None of the values below was calculated or measured; each is a machine-learned estimate of what the named method would yield. Some random noise has been added.

The table lists the estimated HSE06 hybrid DFT binding energy (positive if they attract) (between neutral defects) for As on O's site next to interstitial B in wurtzite ZnO (P63mc) as about 1.89 eV.
The estimated HSE06 hybrid DFT complex binding energy (sum of the two neutral formation energies minus that of the neutral pair) for the 1NN complex of arsenic substituting for Se with bismuth occupying one Se site in 1L WSe₂ is 0.7 eV.
In this work, the binding energy (positive if they attract) (between neutral defects) for Br on Te's site next to Sr on Cd's site in zinc-blende CdTe (F-43m) at the estimated HSE06 hybrid DFT level is about 0.4 eV.
The table lists the estimated HSE06 hybrid DFT pair binding energy (positive means attraction) for neutral defects for Cr on Sn's site next to Re on Sn's site in alpha-SnO (P4/nmm) as about 1.06 eV.
Estimated HSE06 hybrid DFT | a vacancy of W next to interstitial C in 2H-WS2 (P63/mmc) | binding energy (positive if they attract) (between neutral defects) | 2.4 eV
Property: binding energy (positive if they attract) (between neutral defects); system: P on Zr's site next to interstitial Ag in monoclinic ZrO2 (P21/c); estimated HSE06 hybrid DFT value: 1.2 eV.
For Sc on W's site next to interstitial O in 2H-WSe2 (P63/mmc), we find the estimated HSE06 hybrid DFT E_bind (neutral pair from neutral constituents, energy cost of separating the pair) to be about 1.0 eV.
